Estimates from a network trained on simulations for known or invented materials.

LiCaTiF6 [No. 9] by ML-r2SCAN+rVV10 → hole mass 42 m_e
Mo3Be2 [No. 123], (001) face by ML-RPBE → adsorption energy of NH2 by RPBE -0.83 eV